# ML estimates for materials that may not exist (not simulated directly)

At the ML-r²SCAN+rVV10 level, TiNi12In2P13 (space group F-43m) shows a formation energy of -0.4 eV per atom.
At the ML-r2SCAN meta-GGA level, Ta6AuS6O6 (space group F-43m) shows a formation energy of -1.9 eV per atom.
At the ML-r2SCAN meta-GGA level, Ta5V5Ga6 (space group Pm) shows a formation energy of -0.3 eV per atom.
According to ML-r²SCAN+rVV10, Nb2ReMg (space group P4/mmm) has a formation energy of -0.1 eV per atom.
According to ML-r2SCAN meta-GGA, Ti5Tc4Cu (space group P4/mmm) has a formation energy of -0.5 eV per atom.
At the ML-r2SCAN meta-GGA level, Ti4NbN4 (space group Pmm2) shows a formation energy of -1.7 eV per atom.
At the ML-r2SCAN meta-GGA level, MnHf5Al6 (space group Cmmm) shows a formation energy of -0.4 eV per atom.
At the ML-r²SCAN+rVV10 level, C4H7LiO6 (space group P21/c) shows a formation energy of -1.0 eV per atom.
According to ML-r²SCAN+rVV10, Mg6Sb2Te3 (space group I-4m2) has a formation energy of -0.7 eV per atom.
According to ML-r²SCAN+rVV10, Na2BeF4 (space group Pnma) has a formation energy of -3.3 eV per atom.
At the ML-r2SCAN meta-GGA level, Li2Ni3Sb2 (space group R3m) shows a formation energy of -0.3 eV per atom.
At the ML-r2SCAN meta-GGA level, Hf16Al3Si21PdRh7 (space group P3m1) shows a formation energy of -0.8 eV per atom.